Estimates from a network trained on simulations for possibly hypothetical materials.

ML-r2SCAN gives the thallium gadolinium iodide Tl₃GdI₆ (P2₁/c, monoclinic) a me* of 9.3 m0.
ML-r2SCAN gives CaBi(BF₄)F₆ (P2₁/c, monoclinic) a me* of 1.75 m0.
ML-r2SCAN predicts that the strontium tungsten oxide Sr₃WO₆ (R-3, rhombohedral) has a me* of 1.63 m0.
ML-r2SCAN predicts that the potassium barium neptunium sulfide KBa₃NpS₆ (R-3c, rhombohedral) has a me* of 7.5 m0.
ML-r2SCAN gives Mn2GeO3 (Cmc21) a me* of 0.95 m0.
ML-r2SCAN gives the silver zirconium oxide AgZr₁₅O₃₂ (P1, triclinic) a me* of 12.3 m0.
ML-r2SCAN+rVV10 gives Ca₂HBr₂F (P4₂/nmc, tetragonal) a me* of 0.80 m0.
ML-r2SCAN+rVV10 predicts that the radium strontium selenide Ra₂SrSe₃ (P-3m1, trigonal) has a me* of 0.42 m0.